* Ge3Mg2Sr5(1 0 1) surface (space group Ibam, #72): an ML model of the study of adsorption in HSE06+D4 (starting from r2SCAN's structures) adsorption energy of O by HSE06+D4 -2.43 eV
* C7H4O3Pt (space group P2_1/c, #14): ML-r2SCAN+rVV10 electron effective mass 2.8 m_e
* O16Po7Pt (space group C2, #5): ML-r²SCAN electronic permittivity 6.44
* Rb3Sr2F7 (space group P42/mnm): ML-DD-r2SCANH with spin-orbit coupling predicted band gap 10.95 eV